{"compound": "rhombohedral Mg2Tl2As3Rh3", "space_group": "R-3m, No. 166", "method": "ML-r2SCAN", "transverse acoustic velocity [km/s]": 1.76}